SnPt2Ga2 (Pmmn) was studied in ML-r²SCAN, where its daylight transmittance of a 10 nm film equals 28.0 %.
Within ML-r²SCAN+rVV10 shifted to the HSE06 gap, K4TcSeBr2Cl10 (P1) is found to have a photon energy at which the direct absorption coefficient reaches 10 μm⁻¹ of 3.18 eV.